Estimates only: a machine-learned model predicted what each named method would give, and no value below is a calculation or measurement. Some random noise has been added.

Checked the ML-HSE06 neutral-pair binding energy for a single chlorine adatom next to germanium substituting for Te in ML MoTe2 and got 2.6 eV.
Note that the ML-HSE06 binding energy of the complex (positive means attraction) for neutral defects for Fe replacing Ga complexed with N in an interstitial position in ZnGaInO4 (P2/m, ordered alloy structure) is about 1.9 eV.
We report the ML-r2SCAN segregation energy for phosphorus on the Si sublattice at the Si(110) face beneath a layer of Mo3Ge (remark: an idealized interface) as -1.1 eV.
Note on a vacancy of Ce next to Pt on Ce's site in ceria (CeO2) (Fm-3m): binding energy of the complex for neutral defects (positive = bound) with ML-HSE06 is -0.34 eV.
ML-HSE06 predicts the complex binding energy (isolated defects minus complex) for neutral pair from neutral constituents for a Zr–W defect pair (Zr_Si–W_i) in zincblende SiGe (F-43m, no. 216, alloy with ordered site occupancy) to be 0.76 eV.
What does ML-r2SCAN+rVV10 give for the work of separation (relaxed, with the impurity staying on whichever surface gives the lower energy) of C54-type TiSi2(111) coated with Al3Sc(111), with a sheet density of 4.5e14 hydrogen atoms per cm² at the boundary (remark: this method has passed no lab check, and failed one on pairs that react)? 1.48 J/m2.
For Bi at the O position neighboring a Nb interstitial defect in wurtzite beryllia (No. 186), ML-HSE06 gives the binding energy (positive if they attract) (between neutral defects) as 6.1 eV.
Evaluating the interface segregation energy (referenced to the dopant inside the semiconductor, negative if the best interface site attracts it) for the Sb_Si substitutional defect in the interfacial region of Cd/Si(111) (remark: an idealized interface) with ML-r2SCAN gives -1.03 eV.
Estimated pairing energy (neutral defects, isolated defects minus complex) for the sodium-vacancy pair (NaSi–VO) in tetragonal HfSiO4 (I4_1/amd) (ML-HSE06): 7.9 eV.
ML-HSE06 puts the pairing energy (energy released on pairing) for neutral pair from neutral constituents for the Se_O–Sr_Ti complex in rutile titanium dioxide (P42/mnm) at about 1.2 eV.
